Zn15TlKS14O3 (space group P-1), potassium self-interstitial
functional: ML-HSE06 hybrid DFT
remark: further charges may be stable
transition level above valence band (+1/0): 2.30 eV